Machine-learning estimates for materials that may not exist (not first-principles results):

With ML-r2SCAN, we obtain for SmAgS2 in R-3m a vibrational free energy (1000 K) of -456 meV/atom.

With ML-r²SCAN+U, we obtain for CaFeP2O7 in P-1 a vibrational free energy (1000 K) of -162 meV/atom.

With ML-r2SCAN, we obtain for Pr6Cd4O12S in I-43m a vibrational free energy (1000 K) of -310 meV/atom.

Calculations on Ag2RhGaO4 in P-3m1 with ML-r²SCAN+U yield a vibrational free energy (1000 K) of -243 meV/atom.

With ML-r²SCAN+U, we obtain for Ga4Ca3InO12 in Im-3 a vibrational free energy (1000 K) of -235 meV/atom.

Calculations on PtNa2O2 in Immm with ML-r²SCAN+U yield a vibrational free energy (1000 K) of -274 meV/atom.

With ML-r²SCAN+U, we obtain for Fe7Ti3O15 in P-1 a vibrational free energy (1000 K) of -201 meV/atom.

Calculations on ZnSrF4 in R-3m with ML-r2SCAN yield a vibrational free energy (1000 K) of -323 meV/atom.

Calculations on Tl3BN6O12 in Fm-3 with ML-r²SCAN+U yield a vibrational free energy (1000 K) of -250 meV/atom.

Calculations on IrGaLa2O6 in Cc with ML-r2SCAN yield a vibrational free energy (1000 K) of -257 meV/atom.

With ML-r²SCAN+rVV10, we obtain for H30C38NClO7 in P-1 a vibrational free energy (1000 K) of 44 meV/atom.

Calculations on Gd2O4 in Immm with ML-r2SCAN yield a vibrational free energy (1000 K) of -260 meV/atom.

Calculations on BiAlSb2 in R3m with ML-r²SCAN+rVV10 yield a vibrational free energy (1000 K) of -480 meV/atom.

Calculations on Pb3Se2O8 in R-3 with ML-r2SCAN yield a vibrational free energy (1000 K) of -329 meV/atom.

Calculations on Zn2Os in P4/mmm with ML-r2SCAN yield a vibrational free energy (1000 K) of -418 meV/atom.

With ML-r2SCAN, we obtain for PtY2BaO5 in P-1 a vibrational free energy (1000 K) of -285 meV/atom.